a-Si0.8Ta0.2O1.8N0.2 in contact with Si by ML-r2SCAN with hybrid band edges (remark: a learned potential made the glass; this method failed a lab check) → conduction band offset Ec(Si0.8Ta0.2O1.8N0.2) − Ec(Si) 1.73 eV
Ag3In on AlAs(110) by ML-r2SCAN → interfacial energy γ 0.84 J m-2
CaMo2O4 (Cmmm) by ML-r2SCAN → predicted energy band gap 0.37 eV
amorphous As95Sc5 oxide by ML-HSE06 (remark: a learned potential made the glass) → predicted bandgap energy with band tails included 4.40 eV
amorphous Ge0.18Sb0.09Te0.73 by ML-r2SCAN+D3 (remark: a learned potential made the glass) → predicted electronic gap not counting tail states 0.91 eV
Cd1 Cu2 O4 (P2_1/m, #11), (100) surface, from the bulk band edges by ML-HSE06 → valence band maximum below the vacuum level 7.29 eV
SrZrO3(001) (Pnma)/AlSb(110) (F-43m) heterojunction by ML-r2SCAN+rVV10 with HSE06 band edges → valence band offset Ev(SrZrO3) − Ev(AlSb) -3.85 eV
As2 Ba2 Sr1 (P-3m1, #164) by ML-r2SCAN+rVV10 → E_f -1.28 eV/atom
Mn1 O6 Ti2 (C2/m, #12) by ML-r2SCAN+U (remark: without LO-TO splitting) → maximum zone-center phonon frequency (no LO-TO splitting) 794 cm⁻¹
Ge1 Pt6 Ta1 (I-43m, #217) by ML-PBEsol → G 57 GPa
Ag1 K2 P1 S4 (P-1, #2), Ag_S defect, defect formation energy minimized over growth conditions by ML-r2SCAN with HSE06 band edges (remark: further charges may be stable) → ΔHf (EF = E_VBM + Eg/2) 1.80 eV
Tl3Bi5O12 (Ia-3d), neutral O vacancy, O-rich by ML-r2SCAN → formation energy E_f 1.64 eV